- MgMnFeO4 (Imma, #74), (110) facet: ML-DFT (r2SCAN) E_vac − E_VBM 4.42 eV
- Ag2VTe2 (P-3m1, #164), (0001) facet: ML-r2SCAN+rVV10 E_vac − E_VBM 4.39 eV